Estimates for ideal, clean interfaces

Formula; Theory; Remark; Work of separation [J/m²]
Pd₂Ge(101̄0) (P6̄2m)/Rb₂TeCl₆(110) (Fm3̄m); ML-estimated r2SCAN+rVV10; this method failed a lab check: work of separation; 0.45
AgYTe₂(100) (P4̄2₁m)/SiO₂(001) (P4₁2₁2); ML-estimated r2SCAN+rVV10; -; 1.48
Al(100) (Fm3̄m)/YbIn(111) (Pm3̄m); ML-estimated r2SCAN+rVV10; -; 2.02
Fm-3m InTe(110) on F-43m ZnTe(100); ML-estimated r2SCAN+rVV10; this method failed a lab check: work of separation; 0.58
Pm-3m NbIr3(100) on P-3m1 Pr2O3(0001); ML-estimated r2SCAN+rVV10; this method failed a lab check: work of separation; 2.11
Ti₂AlC(0001) (P6₃/mmc)/LaBr₃(112̄0) (P6₃/m); ML-estimated r2SCAN+rVV10; this method failed a lab check: work of separation; 1.18
Ti₉Se₂(010) (Pbam)/Ca(100) (Fm3̄m); ML-estimated r2SCAN+rVV10; -; 1.52
Mg(0001)/N-terminated ε-Fe2N-type Ta₂N(112̄1) interface; ML-estimated r2SCAN+rVV10; this method has passed no lab check, and failed one on pairs that react; 1.98
ZrGe₂(010) (Cmcm)/SrMoO₄(001) (I4₁/a); ML-estimated r2SCAN+rVV10; this method failed a lab check: work of separation; 1.45
Pd(110) (Fm3̄m)/CaI₂(0001) (P3̄m1); ML-estimated r2SCAN+rVV10; this method failed a lab check: work of separation; 0.73
Cu₂SnTe₃(101) (Imm2)/NbB(010) (Cmcm); ML-estimated r2SCAN+rVV10; -; 2.88
Fm-3m TbTe(100) on Pnnm In4Se3(010); ML-estimated r2SCAN+rVV10; this method failed a lab check: work of separation; 0.41
Ni₂B(101) (I4/mcm)/TiIr₃(110) (Pm3̄m); ML-estimated r2SCAN+rVV10; -; 5.11
Zr₃Al₃C₅(0001) (P6₃/mmc)/SmRh(100) (Pm3̄m); ML-estimated r2SCAN+rVV10; -; 3.73
P-4m2 InGaAs2(100) [zincblende (110)] on R-3m NaInSe2(11-20); ML-estimated r2SCAN+rVV10; -; 0.9
CrB(111) (Cmcm)/La₂O₂Se(0001) (P3̄m1); ML-estimated r2SCAN+rVV10; this method failed a lab check: work of separation; 1.21